# Approximate values from a learned model for real and hypothetical materials

crystal	symmetry	method	Im ε_inter at ħω = 1.5 eV
Au2AgPt	Cm, No. 8	ML-DFT-r2SCAN	19
Co20Hf2Ge21B4	P6mm, No. 183	ML-DFT-r2SCAN	22
LuPt4Au	F-43m	ML-DFT-r2SCAN	22
Cu2CaSb2	I4/mmm, No. 139	ML-DFT-r2SCAN	18
LaTa4Nb	P-3m1	ML-DFT-r2SCAN	28
Zn5CrAs2	I4/mmm, No. 139	ML-DFT-r2SCAN	25
Ga3Ru4Hf	Pmmm, No. 47	ML-DFT-r2SCAN	10
Ir6Cu5Ga9Al	C2, No. 5	ML-DFT-r2SCAN	23
Bi3CuBa2	Fmmm, No. 69	ML-DFT-r2SCAN	16
La2PdNiSr	P2_1/m, No. 11	ML-DFT-r2SCAN	20
Au4Cu2Ba3	C2/m, No. 12	ML-DFT-r2SCAN	13
MoCu2Ti2Zr4	C2/m, No. 12	ML-DFT-r2SCAN	31
RhMg5Al4	P4/mmm, No. 123	ML-DFT-r2SCAN	32
Au4Cu3RhLa2	P-4m2, No. 115	ML-DFT-r2SCAN	24
Y3Zn4	I4/mmm	ML-DFT-r2SCAN	23
Fe3TcTa2	R-3m, No. 166	ML-DFT-r2SCAN	39
Ru2PdZrCa3	C2, No. 5	ML-DFT-r2SCAN	20
Ta2RhAu6	C2/m	ML-DFT-r2SCAN	28
Y2PCu3Ge4	P-4m2, No. 115	ML-DFT-r2SCAN	29
PrSbTe	P4/nmm, No. 129	ML-r²SCAN+rVV10	7
SnCu2Au	Pmm2, No. 25	ML-DFT-r2SCAN	23
Rh3RuEr2Si4	P-4m2, No. 115	ML-DFT-r2SCAN	18
Zn3Rh4YLa2	P-4m2, No. 115	ML-DFT-r2SCAN	25
NiTi2C	R-3m, No. 166	ML-DFT-r2SCAN	18